Properties predicted by machine learning for possibly hypothetical materials (not simulated directly).

[ML-r2SCAN+rVV10] Se69Ge25Te6 glass (remark: a learned potential made the glass): ΔE_form = -0.13 eV/atom
[ML-r2SCAN+rVV10] Sb38Te32Ti26Si4 glass (remark: a learned potential made the glass): ΔE_form = -0.20 eV/atom
[ML-r2SCAN+rVV10] Te48Ge29Sb23 glass (remark: a learned potential made the glass): ΔE_form = 0.06 eV/atom
[ML-r2SCAN+rVV10] Zr0.73Sc0.27O0.91N0.63 glass (remark: a learned potential made the glass): ΔE_form = -2.84 eV/atom
[ML-r2SCAN+rVV10] Si0.66Al0.22Y0.12O1.07N0.5 glass (remark: a learned potential made the glass): ΔE_form = -2.46 eV/atom
[ML-r2SCAN+rVV10] Te32As29Ge27S12 glass (remark: a learned potential made the glass): ΔE_form = 0.03 eV/atom
[ML-r2SCAN+rVV10] Ge29Sb27Se24S20 glass (remark: a learned potential made the glass): ΔE_form = -0.09 eV/atom
[ML-r2SCAN] Ta73Hf22N5 glass (remark: a learned potential made the glass): ΔE_form = 0.04 eV/atom